# ML estimates for known or invented materials (not first-principles results)

compound & space group & case & method & result \\
\hline
TbFeGe & Pnma, #62 & (1 0 1) slab & an ML model of the study of adsorption in HSE06+D4 (starting from r2SCAN's structures) & adsorption energy of O by HSE06+D4 -2.4 eV \\
Ti₄Ta₂O₁₃ & C2/c, #15 & (3 1 0) slab & an ML model of the study of adsorption in HSE06 (starting from r2SCAN's structures) & adsorption energy of OH by HSE06 1.7 eV \\
BaSnAs₂ & I4/mcm, #140 & (1 1 0) slab & an ML model of the study of adsorption in HSE06+D4 (starting from r2SCAN+rVV10's structures) & adsorption energy of S by HSE06+D4 -0.9 eV \\
La₂Ni₂Bi & Cmmm, #65 & (0 1 0) slab & an ML model of the study of adsorption in HSE06 (starting from r2SCAN's structures) & adsorption energy of H by HSE06 -0.7 eV \\
Zr₂TiAs₂ & C2/m, #12 & (0 1 0) slab & an ML model of the study of adsorption in HSE06 (starting from r2SCAN's structures) & adsorption energy of CO by HSE06 -2.8 eV \\
RuIn₂Y & P4₂/mnm, #136 & (1 1 1) slab & ML-RPBE & adsorption energy of S by RPBE -2.1 eV \\
LuCoSn & Pnma, #62 & (1 0 1) slab & an ML model of the study of adsorption in HSE06 (starting from r2SCAN's structures) & adsorption energy of S by HSE06 -2.7 eV \\
BaNd₂ZnTe₅ & I4/mcm, #140 & (0 0 1) slab & ML-RPBE & adsorption energy of C by RPBE 4.6 eV \\
Ca₅La₃As₅S₃ & P2₁2₁2₁, #19 & (1 0 1) slab & an ML model of the study of adsorption in HSE06 (starting from r2SCAN's structures) & adsorption energy of S by HSE06 -1.5 eV \\
Mg6GaAg12Hg12Ge & Ima2 & (100) surface & an ML model of the study of adsorption in HSE06+D4 (starting from r2SCAN's structures) & adsorption energy of H by HSE06+D4 0.1 eV \\
Zn₂Co₅GaB₂ & P4/mbm, #127 & (1 1 0) slab & an ML model of the study of adsorption in HSE06+D4 (starting from r2SCAN's structures) & adsorption energy of S by HSE06+D4 -2.4 eV \\
Sr₂CoN & P4/mmm, #123 & (1 0 1) slab & ML-r²SCAN & adsorption energy of O by r2SCAN -2.3 eV \\
Y₂GaP & P6₃/mmc, #194 & (10-10) slab & ML-RPBE & adsorption energy of N by RPBE -1.0 eV \\
Y₂CSe & P6₃/mmc, #194 & (0001) slab & an ML model of the study of adsorption in HSE06 (starting from r2SCAN's structures) & adsorption energy of CO by HSE06 -1.6 eV \\
LaCo₂Zn₃ & Pmma, #51 & (0 0 1) slab & an ML model of the study of adsorption in HSE06 (starting from r2SCAN's structures) & adsorption energy of F by HSE06 -2.1 eV \\
Y₅Ga₂Te & R-3, #148 & (11-20) slab & ML-RPBE & adsorption energy of OH by RPBE -2.6 eV \\
Cs₂PdW₃O₁₂ & R-3m, #166 & (0001) slab & ML-RPBE & adsorption energy of S by RPBE 0.3 eV \\
CsHgSb & C2/m & (101) surface & an ML model of the study of adsorption in HSE06 (starting from r2SCAN's structures) & adsorption energy of CO by HSE06 -0.1 eV \\
CoZnGe & P4/nmm & (101) surface & ML-RPBE & adsorption energy of CH3 by RPBE 0.8 eV \\
Sr₃Pt₇B₂ & R-3m, #166 & (10-17) slab & ML-RPBE & adsorption energy of S by RPBE -2.1 eV \\
Zr₃Cu₄Si₄ & Immm, #71 & (0 1 1) slab & an ML model of the study of adsorption in HSE06+D4 (starting from r2SCAN's structures) & adsorption energy of S by HSE06+D4 -2.5 eV \\
AlInGa₄ & R-3m, #166 & (01-12) slab & ML-r²SCAN & adsorption energy of H by r2SCAN 0.1 eV \\
Mg5Te4O & I-4m2 & (101) surface & ML-RPBE & adsorption energy of S by RPBE -0.4 eV \\
ZnMn₂Te₄ & Fd-3m, #227 & (1 1 1) slab & ML-RPBE & adsorption energy of H by RPBE 0.3 eV \\
NiGe₂ (nickel digermanide) & P-3m1, #164 & (11-20) slab & an ML model of the study of adsorption in HSE06 (starting from r2SCAN's structures) & adsorption energy of S by HSE06 -0.6 eV \\
Li₂InSn & F-43m, #216 & (1 0 0) slab & ML-RPBE & adsorption energy of CO by RPBE -0.3 eV \\
Cs₅RbPtTe₂ & Pnma, #62 & (0 0 1) slab & an ML model of the study of adsorption in HSE06+D4 (starting from r2SCAN+rVV10's structures) & adsorption energy of H by HSE06+D4 -0.3 eV \\
AcZnSbO5 & C2/c & (20-1) surface & an ML model of the study of adsorption in HSE06+D4 (starting from r2SCAN's structures) & adsorption energy of F by HSE06+D4 1.1 eV \\
Y₂Rh₂Cu & Immm, #71 & (1 1 2) slab & an ML model of the study of adsorption in HSE06+D4 (starting from r2SCAN's structures) & adsorption energy of S by HSE06+D4 -2.7 eV \\
As (arsenic) & Fd-3m, #227 & (1 0 0) slab & an ML model of the study of adsorption in HSE06+D4 (starting from r2SCAN+rVV10's structures) & adsorption energy of H by HSE06+D4 0.2 eV \\
BaSc₂ZrO₆ & C2/m, #12 & (0 0 1) slab & ML-r²SCAN & adsorption energy of Cl by r2SCAN 0.5 eV \\
La₂Ni₃ & Cmcm, #63 & (0 1 0) slab & ML-r²SCAN & adsorption energy of F by r2SCAN -2.7 eV \\